compound, space group, system, method, remark, result
apatite-type Sr5V3O12Br, -, -, ML-DFT-r2SCAN, -, hole mass 9.5 mₑ
amorphous Te24.2Al13.5B2O38N22.3, -, -, ML-r2SCAN+rVV10, a learned potential made the glass, mass density 4.75 g/cm³
GdTiSiO5, "P-1, No. 2", -, ML-r2SCAN+U, -, K0 145 GPa
molybdic anhydride, "Pna21, No. 33", "H in an interstitial position, defect formation energy minimized over growth conditions", ML-r2SCAN with HSE06 band edges, further charges may be stable, defect formation enthalpy with the Fermi energy at midgap -0.73 eV